# Learned estimates of DFT results for known or invented materials (not simulated directly)

| crystal | space group | functional | elastic modulus [GPa] |
|---|---|---|---|
| CeMn2 | Cmcm | ML-r2SCAN | 79 |